Q: What does ML-r2SCAN+rVV10 with HSE06 band edges give for the orthorhombic Ba₃P₄(110)/high-temperature BaSiO₃(001) heterojunction?
A: The valence-band offset (film minus the substrate) is 3.6 eV.

Q: What does ML-r2SCAN+rVV10 with HSE06 band edges give for the trigonal La₂O₂Se(0001)/orthorhombic AlTaO₄(001) heterojunction, lattice match 3?
A: The valence-band offset (film minus the substrate) is 2.3 eV.

Q: What does ML-r2SCAN+rVV10 with HSE06 band edges give for the cubic KMgF₃(100)/orthorhombic GeS(100) heterojunction?
A: The valence-band offset (film minus the substrate) is -4.1 eV.

Task: estimate the ML-r2SCAN+rVV10 with HSE06 band edges result for the rhombohedral Al₂O₃(01-12)/cubic SrTiO₃(110) heterojunction.
Answer: valence-band offset (film minus the substrate) -0.3 eV

Q: What does ML-r2SCAN+rVV10 with HSE06 band edges give for the cuprite Cu₂O(110)/cubic AlAs(110) heterojunction, lattice match 2?
A: The valence-band offset (film minus the substrate) is -0.1 eV.

Task: estimate the ML-r2SCAN+rVV10 with HSE06 band edges result for the cubic NaF(100)/monoclinic AlNbO₄(001) heterojunction.
Answer: valence-band offset (film minus the substrate) -1.8 eV

Q: What does ML-r2SCAN+rVV10 with HSE06 band edges give for P-3m1 La2O3(0001) on P-3m1 Pr2O3(0001) (remark: 4f levels left out)?
A: The valence-band offset (film minus the substrate) is 0.0 eV.

Q: What does ML-r2SCAN+rVV10 with HSE06 band edges give for the mullite-type Bi₂Al₄O₉(100)/tetragonal BaO₂(110) heterojunction?
A: The valence-band offset (film minus the substrate) is -0.6 eV.